# Output of a DFT surrogate for real and hypothetical materials

Sr3Mo13B2 in P6/mmm | ML-r²SCAN | E(lowest non-FM order) − E(FM): -1 meV per magnetic atom
FrCu2Cl3 in Cmcm | ML-r2SCAN+rVV10 | ρ: 4.94 g/cc
rock-salt lithium fluoride (100) grown on cubic indium phosphide (111)A, lattice match 4 | ML-r2SCAN+rVV10 with HSE06 band edges | conduction-band edge of LiF above that of InP: 5.04 eV
CaAg2TiS4 in I-42m, (114) surface | ML-r²SCAN | predicted band gap energy at the crystal face: 1.22 eV
thorium nitride chloride (ThNCl) in P4/nmm, tetragonal, T = 300 K | ML-r²SCAN | median velocity of the phonons responsible for heat conduction: 2.54 km/s
Ti3Mn2CoB5 in Pmmm | ML-r²SCAN | reflectance at 550 nm: 52.2 %
MgAg3Al in Cm | ML-r²SCAN | elastic stiffness constant C12: 71 GPa
Al4CoBi4Te10S7 in P21, monoclinic, T = 300 K | ML-r²SCAN | κ_lat: 0.73 W/(m K)
ZnYRh2N2 in P-4m2, tetragonal | ML-r²SCAN | Re(ε) at 633 nm: -1.8
Bi2ZnPtO6 in P-1, triclinic | ML-HSE | predicted minimum direct band gap: 2.45 eV
Na6LiLaIn2Cu2Sb4 in P1, triclinic | ML-r²SCAN | ρ: 4.63 g/cc
CdInSbSe in R3m, C on Sb's site, in the growth that favours it most | ML-r2SCAN+rVV10 with HSE06 band edges (remark: further charges may be stable) | formation energy at the VBM for charge state 0: 3.05 eV
MgMnS2 in R3m, rhombohedral, T = 300 K | ML-r2SCAN+rVV10 | κ_lat: 15.9 W/(m K)
Hf4AsTe in Pmma, orthorhombic | ML-r2SCAN+rVV10 | E_coh per atom: 6.09 eV/atom
La2InRh4As3 in P-4m2 | ML-r²SCAN | Re(ε) at 633 nm: 2.5
Ti13NbSn2Bi3 in C2/m, monoclinic | ML-r²SCAN | V/N: 18.6 Å³ per atom